Values estimated by a neural network for known or invented materials:

ML-r²SCAN+rVV10 run on ZnPtF6(01-12) [R-3]/W(111) [Im-3m] interface, fit 2 (remark: this method failed a lab check) finished: work of separation = 3.26 J m⁻²
ML-DFT-r2SCAN run on amorphous Ti64Nb25Bi11 oxide (remark: a learned potential made the glass) finished: εs = 30.8